Neural-network predictions for materials that may not exist (not calculations)

Crystal; Symmetry; Case; Theory; Remark; Result
amorphous Sc0.34Si0.34Ta0.32O1.99; -; -; ML-DFT-r2SCAN; a learned potential made the glass; ΔE_form -3.1 eV atom⁻¹
(H3O)4HfNbF12; No. 2; -; ML-DFT-HSE06; -; predicted E_gap 2.4 eV
Te2MnAl3O8; R-3m; -; ML-DFT-r2SCAN; -; plasma frequency 1.8 eV
Y2Hf3ZnCo2N8; No. 2; for T = 300 K; ML-DFT-r2SCAN; -; k_L (no isotope scattering) 5 W/(m·K)
crystalline VAgN2 on amorphous ZrO2; -; -; ML-DFT-r2SCAN; a learned potential made the glass; unrelaxed work of separation 1.9 J m-2
amorphous Al0.71Hf0.19Si0.1O1.65; -; -; ML-r2SCAN+rVV10; a learned potential made the glass; elastic modulus (E) 147 GPa
amorphous Te0.6Ge0.21Si0.19; -; -; ML-DFT-HSE06; a learned potential made the glass; predicted E_g excluding tail states 1.5 eV
junction between YAl0.5Sc0.5O3 and CaZrO3 on a (001) SrTiO3 substrate; -; -; an ML model of a dielectric-dependent hybrid+SOC; this method failed a lab check; conduction-band offset (CaZrO3 minus YAl0.5Sc0.5O3) -1.0 eV
Lu3Si2O8Br; Ima2; -; ML-DFT-r2SCAN; -; B_0 125 GPa
RbSc5S8(2 0 -1) surface; No. 12; -; ML-DFT-r2SCAN; -; surface energy 0.4 J m-2
Na5Ca2N; No. 164; -; ML-DFT-r2SCAN; -; electron-phonon resistivity at 300 K 5 μΩ-cm
AlP/Si0.90625Sn0.09375 on Al0.25Ga0.75As(001); -; -; ML-HSE06+SOC; this method failed a lab check; valence-band offset (AlP minus Si0.90625Sn0.09375) -0.9 eV
AlInB30As16P16; No. 2; Al vacancy (V_Al), growth conditions giving the lowest defect formation energy; ML-r2SCAN+rVV10 with HSE06 band edges; further charges may be stable; midgap formation energy 2.5 eV
K3Al3Sb4; No. 205; -; ML-DD-RSH-CAM with spin-orbit coupling; -; predicted E_gap 1.6 eV
La4MgMn3O12; No. 2; -; ML-r2SCAN+U; -; shear modulus of elasticity 77 GPa
junction between CaSnO3 and Sr0.5Pb0.5SnO3 on a (001) PbSnO3 substrate; -; -; an ML model of a dielectric-dependent hybrid+SOC; this method failed a lab check; valence-band offset (CaSnO3 minus Sr0.5Pb0.5SnO3) -1.2 eV
VRh on Si(001), with segregated In; -; -; ML-DFT-r2SCAN; -; areal energy density of the interface -0.1 J m-2
Cd2ZnGaS4; No. 1; for T = 300 K; ML-DFT-r2SCAN; -; k_L (no isotope scattering) 4 W/(m·K)
Sr4Sb2O9; P-4; (110) surface; ML-DFT-r2SCAN; -; surface energy 0.9 J m-2
PbGeO3/KTaO3 on PrScO3(001); -; -; an ML model of a dielectric-dependent hybrid+SOC; this method failed a lab check; conduction-band offset (KTaO3 minus PbGeO3) 1.9 eV
NiAl(110)/zircon-structured ZrSiO4(101) interface; -; -; ML-r2SCAN+rVV10 with HSE06 band edges; -; n-type barrier height 2.5 eV
ScPd on β-Ga2O3(010); -; -; ML-DFT-r2SCAN; -; areal energy density of the interface -2.5 J m-2
amorphous As86Al14 oxynitride with 35% N; -; -; ML-DFT-r2SCAN; a learned potential made the glass; ΔE_form -1.4 eV atom⁻¹
Ba2Pd5Si4; Fmmm; -; ML-DFT-r2SCAN; -; plasma frequency 3.6 eV
BaMg2Ca2Ge2N6; C2/m; -; ML-DFT-r2SCAN; -; B_0 106 GPa
Ca9Mg4Cu2O12F6(1 -1 0) surface; No. 1; -; ML-DFT-r2SCAN; -; ionisation energy 3.9 eV
emplectite BiCuS2; -; S vacancy (V_S); ML-DD-RSH-CAM; further charges may be stable; (+1/0) defect level above the top of the valence band 0.8 eV
amorphous Nb0.9Zr0.1O2.45; -; -; ML-DFT-r2SCAN; a learned potential made the glass; total dielectric constant (electronic + ionic) 24
amorphous Hf0.85Ge0.15Ox; -; -; ML-r2SCAN+rVV10; a learned potential made the glass; material density 8.7 g/cm³
PrErSe3; No. 11; -; ML-DFT-HSE06; 4f levels left out; predicted E_gap 1.1 eV
crystalline W3Tc gate on HfSiO4; -; -; ML-DFT-r2SCAN; "a learned potential made the glass; this method failed a lab check"; EWF 4.5 eV
Rh(111) on KCl(110) (rock salt structure); -; -; ML-r2SCAN+rVV10 with HSE06 band edges; -; n-type barrier height 2.8 eV